Estimated by a model fitted to DFT

| Crystal | Space group | Case | Theory | Result |
|---|---|---|---|---|
| diamond cubic Si | Fd-3m | S on Si's site next to interstitial vanadium (V, which isn't a vacancy) | surrogate HSE06 | binding energy (positive if they attract) (S_Si(0) + vanadium_i(0) → S_Si–vanadium_i(0)) 1.65 eV |
| wurtzite ZnO | - | Si on O's site next to interstitial Co | surrogate HSE06 | binding energy (positive if they attract) (between neutral defects) 0.62 eV |
| bulk 2H-MoS2 | - | nearest-neighbor pair of an O interstitial and a F_S substitution | ML-predicted HSE06 | binding energy (positive if they attract) (F_S(+1) + O_i(0) → F_S–O_i(+1)) 0.5 eV |
| HfO2 | Pca21 | N on O's site next to N on O's site | surrogate HSE06 | binding energy of the pair in charge state +3 3.03 eV |
| theta-Al2O3 | - | 1NN complex of substitutional Sb on the Al site with substitutional Ti on the Al site | ML-predicted HSE06 | defect-pair binding energy for Sb_Al(+1) + Ti_Al(0) → Sb_Al–Ti_Al(+1) 0.37 eV |
| wurtzite AlN | P63mc | Li substituting for Al immediately neighbouring the La-on-Al substitution | estimated HSE06 | charge-conserving binding energy for La_Al(+1) + Li_Al(+1) → La_Al–Li_Al(+2) 1.03 eV |
| β-Ga2O3 | - | nearest-neighbour configuration of the Be-on-Ga substitution and a single Cd atom replacing Ga | estimated HSE06 | binding energy (attraction positive) for Be_Ga(0) + Cd_Ga(0) → Be_Ga–Cd_Ga(0) 0.73 eV |
| β-Si3N4 | P63/m | In on Si's site next to interstitial Cr | ML-HSE06 | binding energy (positive if they attract) (Fermi level at mid-gap) 0.92 eV |
| baddeleyite (ZrO2) | - | Li substituting for Zr next to Sr at a Zr site | surrogate HSE06 | association energy for Li_Zr(-1) + Sr_Zr(0) → Li_Zr–Sr_Zr(-1) 1.68 eV |
| crystalline InGaZnO4, with Ga and Zn ordered in rows | - | Si at an O site next to a F atom at an interstitial site | estimated HSE06 | energy gain upon Si_O(+4) + F_i(-1) → Si_O–F_i(+3) 2.37 eV |
| h-BN | - | complex of calcium at a boron site and a nitrogen vacancy | ML-predicted HSE06 | charge-neutral pair binding energy 6.18 eV |
| hafnon, HfSiO4 | - | complex of a germanium atom occupying a silicon site and molybdenum at a silicon site | estimated HSE06 | reaction energy gain for Ge_Si(-2) + Mo_Si(-2) → Ge_Si–Mo_Si(-4) -0.62 eV |
| wurtzite GaN | - | Zn on Ga's site next to Zr on Ga's site | surrogate HSE06 | fixed-charge binding energy for Zn_Ga(-1) + Zr_Ga(+1) → Zn_Ga–Zr_Ga(0) 0.57 eV |
| Hf0.5Zr0.5O2 in hafnia's polar orthorhombic form, with Hf and Zr in alternate (001) planes | - | interstitial O atom immediately neighbouring a single Na atom replacing Zr | surrogate HSE06 | binding energy of the pair in charge state +1 1.9 eV |
| rock-salt MgO | - | P atom occupying a Mg site next to interstitial Cr | estimated HSE06 | binding energy associated with P_Mg(+3) + Cr_i(+3) → P_Mg–Cr_i(+6) -2.17 eV |
| alpha-Ge | - | complex of Sn on the Ge site and Zn replacing a Ge atom | estimated HSE06 | E_B (neutral) 0.1 eV |
| sinoite (Si2N2O) | - | oxygen replacing a silicon atom next to interstitial iron | surrogate HSE06 | Fermi-level-dependent binding energy at the valence band's top -0.45 eV |
| 4H-SiC | P63mc | Sc at a Si site paired with an O atom at an interstitial site | ML-predicted HSE06 | stabilization energy of the pair in Sc_Si(-1) + O_i(-2) → Sc_Si–O_i(-3) -0.15 eV |
| SiGe, ordered as zinc blende (the real alloy is random) | - | Pd_Si-Sb_Si pair | ML-predicted HSE06 | neutral-state association energy 0.88 eV |
| cubic diamond (C) | - | Be_C-Cu_i pair | ML-predicted HSE06 | binding energy with pair and constituents neutral 5.54 eV |
| rutile SnO2 | - | nearest-neighbour pair of substitutional C on the O site and interstitial Ni | surrogate HSE06 | binding energy (positive if they attract) (between neutral defects) 2.24 eV |
| cubic GaSb | - | Zn on Ga's site next to interstitial Li | surrogate HSE06 | binding energy (positive if they attract) (Zn_Ga(-1) + Li_i(+1) → Zn_Ga–Li_i(0)) 0.32 eV |
| bixbyite In2O3 | - | Hf on In's site next to Si on O's site | ML-predicted HSE06 | binding energy of the pair in charge state +3 -0.67 eV |
| cubic GaAs | - | pair made of an indium atom occupying a gallium lattice site and a vanadium interstitial | surrogate HSE06 hybrid DFT | pairing energy (isolated defects minus complex) for In_Ga⁰ + vanadiumᵢ⁺ ⇌ (In_Ga–vanadiumᵢ)⁺ 0.11 eV |
| CaF2 | Fm-3m | complex of Hf substituting for Ca and Sc replacing a Ca atom | ML-HSE06 | binding energy (positive if they attract) (Hf_Ca(+2) + Sc_Ca(+1) → Hf_Ca–Sc_Ca(+3)) -0.52 eV |
| 2H-WSe2 | P63/mmc | nearest-neighbor pair of tellurium replacing a selenium atom and phosphorus on the tungsten site | ML-HSE06 | defect-pair binding energy for P_W(+1) + Te_Se(0) → P_W–Te_Se(+1) 0.05 eV |
| fluorite CeO2 | - | As_Ce-N_O pair | ML-predicted HSE06 | reaction energy gain for As_Ce(+1) + N_O(+4) → As_Ce–N_O(+5) 1.01 eV |
| zinc-blende BAs | - | single C interstitial and the In-on-B substitution on neighbouring sites | surrogate HSE06 | neutral-state association energy 0.23 eV |
| bixbyite Sc2O3 | - | Ga on Sc's site next to Zr on Sc's site | ML-estimated HSE06 | charge-conserving binding energy for Ga_Sc(0) + Zr_Sc(+1) → Ga_Sc–Zr_Sc(+1) 0.12 eV |
| rutile GeO2 | - | Sc_Ge-N_i complex | estimated HSE06 | binding energy (positive if they attract) (Fermi level at mid-gap) 0.93 eV |